Estimates from a network trained on simulations (not calculations)

We ran ML-r2SCAN+U on CdV(CO3)2 (R-3) (at 300 K) and found that its isotopically pure lattice thermal conductivity is 7.4 W/(m K).

When a (001)-oriented surface of Si8HfN2 (C2/m) is calculated with ML-RPBE, the adsorption energy of Cl by RPBE is -1.02 eV.

We ran ML-r2SCAN0 on Sr3Y2Al2B4N11O4 (C2/c) (remark: without LO-TO splitting) and found that its highest zone-center phonon frequency is 1969 cm-1.

We ran ML-r2SCAN+rVV10 on TiAl(101) on MoC(10−10) (tungsten carbide structure) (remark: this method failed a lab check) and found that its work of separation is 5.03 J/m².

When HfTa11Nb8SbC19 (P-1) is calculated with ML-r²SCAN, the shear modulus is 187 GPa.

We ran ML-r2SCAN+rVV10 with HSE06 band edges on wurtzite-derived Mg2PN3(100) contacted by tetragonal HfSiS(001), fit 2 (remark: this method failed a lab check) and found that its electron barrier is 4.55 eV.

When a-Co0.59B0.31Ta0.1 is calculated with ML-r²SCAN (remark: a learned potential made the glass; the modulus is about 15% above a fully relaxed glass's), the Young's modulus is 218 GPa.

We ran ML-LDA on YTiN2 (P63/mmc) and found that its shear modulus is 146 GPa.

When SrLa2Zr15 (Immm) is calculated with ML-r²SCAN, the phonon-limited resistivity at 300 K is 123 μΩ cm.

We ran ML-r²SCAN on Ag4Zn3(AsO4)3Br (R3m) and found that its shear modulus is 17.5 GPa.

When the AlAs/In0.375Ga0.625As0.5625P0.4375 interface grown on GaAs(001) is calculated with ML-HSE06 + SOC (remark: this method failed a lab check), the hole barrier from the first layer into the second is -0.46 eV.

We ran ML-r²SCAN on the (0001) surface of Fe2SnGe (P3m1) and found that its work function is 4.75 eV.